Surrogate-model predictions

surrogate r2SCAN+rVV10 gives VN(100) [Fm-3m]/PdCoO₂(0001) [R-3m] a W_sep of 3.18 J m-2.
surrogate r2SCAN+rVV10 gives Lu₂WO₆(100) [P2/c]/CdP₂(110) [Pna2₁] a W_sep of 0.94 J m-2.
surrogate r2SCAN+rVV10 predicts that Fm-3m Ca(110) on Fm-3m ZrN(100) has a W_sep of 1.11 J m-2.
surrogate r2SCAN+rVV10 gives HfC(100) [Fm-3m]/Nb₃Si₂(100) [P4/mbm] a W_sep of 2.69 J m-2.
surrogate r2SCAN+rVV10 predicts that Ir(001) in contact with Mo-ended Mo₃Si(110) (remark: this method has passed no lab check, and failed one on pairs that react) has a W_sep of 5.93 J m-2.
surrogate r2SCAN+rVV10 gives P63/mmc Hf(10-11) on Fddd Ag2SO4(011) (remark: this method failed a lab check: work of separation) a W_sep of 2.93 J m-2.
surrogate r2SCAN+rVV10 gives In(110) [I4/mmm]/Rb₂CaH₄(001) [I4/mmm] (remark: this method failed a lab check: work of separation) a W_sep of 0.4 J m-2.
surrogate r2SCAN+rVV10 predicts that K₂UO₄(001) [I4/mmm]/AgCl(100) [Fm-3m] has a W_sep of 0.41 J m-2.
surrogate r2SCAN+rVV10 gives Fd-3m HfMo2(110) on Fm-3m Li2Se(110) (remark: this method failed a lab check: work of separation) a W_sep of 1.55 J m-2.
surrogate r2SCAN+rVV10 gives Pt₂Si(101) [I4/mmm]/CuAl₂(101) [I4/mcm] a W_sep of 2.82 J m-2.
surrogate r2SCAN+rVV10 gives Ti₃InN(111) [Pm-3m]/Ti₂GaC(0001) [P6₃/mmc] a W_sep of 4.74 J m-2.
surrogate r2SCAN+rVV10 predicts that P-62m TaN(11-20) on I4/mcm Ta2B(001) has a W_sep of 4.84 J m-2.